Wherever a method is named below, the value is a machine-learned estimate of what it would give, not a calculation or measurement. Some random noise has been added.

[ML-estimated r2SCAN+rVV10] The relaxed separation energy per unit area for the W(110)/Sr-ended cubic perovskite-type SrVO3(001) junction incorporating 13.7 atoms/nm² of Cl (remark: this method has passed no lab check, and failed one on pairs that react) is about 1.8 J/m2.
The film-substrate work of separation (including relaxation, with the impurity remaining on the surface where it is more stable) that ML-estimated r2SCAN+rVV10 assigns to Zr(0001) in contact with Ti-ended TiB2(0001) (aluminium diboride structure) across an interface containing Cr at a dose of 6.8e14 cm^-2 (remark: this method has passed no lab check, and failed one on pairs that react) is 4.4 J/m2.
The ML-estimated r2SCAN value of the interfacial dopant segregation energy for an extra Mo atom between lattice sites at the Si(001) face beneath a layer of YGe (CrB type) (remark: an idealized interface) is -1.5 eV.
Within ML-estimated HSE06, the defect binding energy (pair and separate parts all uncharged, positive means bound) for the nearest-neighbour configuration of Ag at an interstitial site and substitutional Br in diamond comes to about 2.15 eV.
Entry for a layer of Ir(001) on a substrate of rhombohedral perovskite-type LaAlO3(11-20) with O at a coverage of 0.38 ML sandwiched between them (remark: this method failed a lab check: a work of adhesion's change between two substrates): ML-estimated r2SCAN+rVV10 impurity-modified work of separation = 2.0 J/m².
Based on ML-estimated HSE06, the defect-pair binding energy (all species neutral, positive for attraction) for Cd on the Si sublattice next to one Cr atom in an interstitial position in SiGe is estimated at about 2.0 eV.
In the case of an interface holding O at 0.42 monolayer coverage between Sn(100) and V-ended V2AlC(0001) (211 MAX structure) (remark: not checked against measurements), the work of separation after relaxation from ML-estimated r2SCAN is 1.4 J/m².
For ZnWO4(010) (wolframite structure) covered first with 6.6 B atoms per square nanometre and then with Sn(100) (remark: this method failed a lab check: a work of adhesion's change between two substrates), ML-estimated r2SCAN+rVV10 gives the relaxed separation work as 0.77 J/m².
